Predictions of a model fitted to DFT for real and hypothetical materials:

We ran ML-r2SCAN meta-GGA on amorphous SiO2/HfO2 with an oxide layer of 50% B and 50% Eu (remark: a learned potential made the glass; this method failed a lab check; the HfO2 is largely crystalline) and found that its threshold voltage shift is -0.34 V.

We ran ML-r2SCAN meta-GGA on Zr4InC5 [I4/mmm] and found that its bulk elastic modulus is 207 GPa.

We ran ML-r2SCAN meta-GGA on the neutral point defect V(Ac) in Ac5Ge2O12 [C2/m, No. 12] (actinium chemical potential at its upper limit) and found that its ΔE_f is 11.2 eV.

We ran ML-r²SCAN+rVV10 with HSE06 band edges on K(110) on ZrO2(001) (tetragonal zirconia structure) and found that its electron injection barrier is 0.5 eV.